formula & theory & remark & cation coordination number (mean) \\
\hline
ZrO2–Bi2O3 glass (85.7 mol% ZrO2, 14.3 mol% Bi2O3) & ML-r²SCAN+rVV10 & a learned potential made the glass & 6.22 \\
Si0.53Y0.22Mg0.15Ba0.1O1.28N0.24 glass & ML-r²SCAN+rVV10 & a learned potential made the glass & 5.04 \\
SnO2–SiO2 glass (62 mol% SnO2, 38 mol% SiO2) & ML-r²SCAN+rVV10 & a learned potential made the glass & 5.02 \\
HfO2–Ta2O5–SiO2 glass (49.4 mol% HfO2, 23.5 mol% Ta2O5, 27.2 mol% SiO2) & ML-r²SCAN+rVV10 & a learned potential made the glass & 5.47 \\
SiO2–Ta2O5–Al2O3 glass (87 mol% SiO2, 6.8 mol% Ta2O5, 6.2 mol% Al2O3) & ML-r²SCAN+rVV10 & a learned potential made the glass & 4.12 \\
ZrO2–GeO2–SnO2 glass (58 mol% ZrO2, 26 mol% GeO2, 16 mol% SnO2) & ML-r²SCAN+rVV10 & a learned potential made the glass & 5.86 \\
amorphous Si56Zr44 oxynitride with 26% N & ML-r²SCAN+rVV10 & a learned potential made the glass & 4.88 \\
Y2O3–In2O3–ZrO2–SnO2 glass (34.4 mol% Y2O3, 21.9 mol% In2O3, 25 mol% ZrO2, 18.8 mol% SnO2) & ML-r²SCAN+rVV10 & a learned potential made the glass & 6.05 \\